Properties predicted by machine learning (not calculations):

At the ML-DFT (r2SCAN) level, Fe$_{4}$Hf$_{3}$ (space group No. 139) shows a reflectance (633 nm) of 55 %.
According to ML-DFT (r2SCAN), FeRh3Al2 (space group P4/mmm) has a reflectance (633 nm) of 50 %.